Compound, Symmetry, Theory, ε2 at 1 eV excluding the intraband (Drude) term
La₇Zn₂Ge₄Ir₂, P3̄m1, ML-DFT-r2SCAN, 28.2